Values estimated by a neural network for materials that may not exist (not calculations)

* junction between Zn0.875Mg0.125S0.0625Te0.9375 and Ga0.875In0.125As on In0.75Al0.25As(001): ML-HSE06 + spin-orbit coupling (remark: this method failed a lab check) conduction-band offset (In0.125Ga0.875As minus Zn0.875Mg0.125S0.0625Te0.9375) -1.2 eV
* AlP/In0.125Al0.5625Ga0.3125As0.75P0.25 on GaAs(001): ML-HSE06 + spin-orbit coupling (remark: this method failed a lab check) conduction-band offset (In0.125Al0.5625Ga0.3125As0.75P0.25 minus AlP) 0.6 eV
* junction between Ga0.3125In0.6875As and Ga0.375In0.625As on InP(001): ML-HSE06 + spin-orbit coupling (remark: this method failed a lab check) conduction-band offset (In0.625Ga0.375As minus In0.6875Ga0.3125As) 0.0 eV
* In0.9375Al0.0625As/In0.125Al0.875As0.9375Sb0.0625 on InAs0.5625P0.4375(001): ML-HSE06 + spin-orbit coupling (remark: this method failed a lab check) conduction-band offset (In0.125Al0.875As0.9375Sb0.0625 minus In0.9375Al0.0625As) 0.8 eV
* junction between Al0.3125Ga0.6875As0.25P0.75 and InP on GaAs0.1875P0.8125(001): ML-HSE06 + spin-orbit coupling (remark: this method failed a lab check) conduction-band offset (InP minus Al0.3125Ga0.6875As0.25P0.75) -0.4 eV
* junction between Al0.3125Ga0.6875As0.625P0.375 and Ga0.4375Al0.5625P on Ge(110): ML-HSE06 + spin-orbit coupling (remark: this method failed a lab check) conduction-band offset (Al0.5625Ga0.4375P minus Al0.3125Ga0.6875As0.625P0.375) -0.3 eV
* junction between Al0.1875Ga0.8125As0.4375P0.5625 and Ga0.3125Al0.6875As on In0.3125Al0.6875P(110): ML-HSE06 + spin-orbit coupling (remark: this method failed a lab check) conduction-band offset (Al0.6875Ga0.3125As minus Al0.1875Ga0.8125As0.4375P0.5625) -0.2 eV
* In0.1875Al0.6875Ga0.125N/In0.0625Al0.9375N on ZnO(0001): ML-HSE06 + spin-orbit coupling (remark: this method failed a lab check) conduction-band offset (In0.0625Al0.9375N minus In0.1875Al0.6875Ga0.125N) 0.7 eV
* GaAs0.5Sb0.5/In0.0625Al0.6875Ga0.25As0.5625Sb0.4375 on InP(110): ML-HSE06 + spin-orbit coupling (remark: this method failed a lab check) conduction-band offset (In0.0625Al0.6875Ga0.25As0.5625Sb0.4375 minus GaAs0.5Sb0.5) 0.5 eV
* junction between Ga0.9375Al0.0625N and Al0.8125In0.1875N on In0.3125Al0.6875N(0001): ML-HSE06 + spin-orbit coupling (remark: this method failed a lab check) conduction-band offset (In0.1875Al0.8125N minus Al0.0625Ga0.9375N) 0.3 eV
* junction between Ga0.6875In0.3125As and Ge0.3125Si0.6875 on Si(110): ML-HSE06 + spin-orbit coupling (remark: this method failed a lab check) conduction-band offset (Si0.6875Ge0.3125 minus In0.3125Ga0.6875As) 0.1 eV
* junction between InP and In0.4375Ga0.5625As0.5625P0.4375 on InAs(001): ML-HSE06 + spin-orbit coupling (remark: this method failed a lab check) conduction-band offset (In0.4375Ga0.5625As0.5625P0.4375 minus InP) -0.2 eV